Surrogate-model predictions

estimated r²SCAN+rVV10 gives a film of fcc Co(110) on rhombohedral PtTe(0001) a work of separation of 2.1 J m⁻².
estimated r²SCAN+rVV10 predicts that Pm-3m VTc(110) on P213 PtAl(110) has a work of separation of 3.8 J m⁻².
estimated r²SCAN+rVV10 predicts that a film of cubic PdCu3(110) on post-perovskite CaPtO3(110) (remark: this method failed a lab check: work of separation) has a work of separation of 2.8 J m⁻².
estimated r²SCAN+rVV10 predicts that a film of Mo(110) on VN(001) (rock salt structure) (remark: this method has passed no lab check, and failed one on pairs that react) has a work of separation of 2.9 J m⁻².
estimated r²SCAN+rVV10 predicts that a film of orthorhombic BaPd(010) on tetragonal MnF2(100) (remark: this method failed a lab check: work of separation) has a work of separation of 1.2 J m⁻².
estimated r²SCAN+rVV10 gives a film of tetragonal Ta2Si(101) on hexagonal TiB2(10-11) a work of separation of 4.3 J m⁻².
estimated r²SCAN+rVV10 predicts that Pnma YF3(010) on Cc Ga2Se3(010) has a work of separation of 0.3 J m⁻².
estimated r²SCAN+rVV10 gives a film of Zn(0001) on Sc-terminated ScB2(11−21) (aluminium diboride structure) (remark: this method has passed no lab check, and failed one on pairs that react) a work of separation of 1.9 J m⁻².
estimated r²SCAN+rVV10 predicts that a film of cubic RuAl(100) on cubic RhSi(100) has a work of separation of 4.7 J m⁻².
estimated r²SCAN+rVV10 gives a film of tetragonal TiAl(001) on cubic Cu3NbSe4(100) (remark: this method failed a lab check: work of separation) a work of separation of 2.8 J m⁻².
estimated r²SCAN+rVV10 predicts that a film of rock-salt InTe(110) on chalcopyrite AgAlTe2(101) (remark: this method failed a lab check: work of separation) has a work of separation of 0.5 J m⁻².
estimated r²SCAN+rVV10 predicts that I4/mmm In(110) on Cccm SrGa2Te4(010) (remark: this method failed a lab check: work of separation) has a work of separation of 0.4 J m⁻².
estimated r²SCAN+rVV10 gives Im-3m Ra(100) on I4/mcm Nb5Si3(100) a work of separation of 1.6 J m⁻².
estimated r²SCAN+rVV10 gives Fm-3m Pb(100) on Pm-3m TmTl(100) a work of separation of 1.9 J m⁻².
estimated r²SCAN+rVV10 predicts that a film of tetragonal Nb3Si2(110) on CsCl-type YbPd(110) has a work of separation of 3.4 J m⁻².
estimated r²SCAN+rVV10 predicts that a film of cubic Pd13Te3(111) on cubic GaSb(111)B (remark: this method failed a lab check: work of separation) has a work of separation of 2.7 J m⁻².
estimated r²SCAN+rVV10 predicts that Os(0001) on B-ended AlB2(0001) (aluminium diboride structure) (remark: this method has passed no lab check, and failed one on pairs that react) has a work of separation of 4 J m⁻².
estimated r²SCAN+rVV10 predicts that a film of tetragonal ZrS(001) on tetragonal BaWO4(001) (remark: this method failed a lab check: work of separation) has a work of separation of 0.6 J m⁻².
estimated r²SCAN+rVV10 predicts that a film of α2-Ti3Al(0001) on cubic BaMoO3(111) has a work of separation of 3.2 J m⁻².
estimated r²SCAN+rVV10 predicts that Pm-3m ScPd3(110) on Pm-3m CoAl(110) has a work of separation of 4 J m⁻².
estimated r²SCAN+rVV10 predicts that a film of tetragonal Ag4SiO4(110) on wolframite InNbO4(010) has a work of separation of 1.1 J m⁻².
estimated r²SCAN+rVV10 gives a film of hexagonal TiB2(0001) on spinel Mg2GeO4(111) (remark: this method failed a lab check: work of separation) a work of separation of 5.1 J m⁻².
estimated r²SCAN+rVV10 predicts that a film of La(001) on ZrO2(100) (polar orthorhombic hafnia structure) (remark: this method failed a lab check: a work of adhesion's change between two substrates) has a work of separation of 1.8 J m⁻².
estimated r²SCAN+rVV10 predicts that a film of tetragonal YSi2(001) on hexagonal NdGa2(10-11) has a work of separation of 2 J m⁻².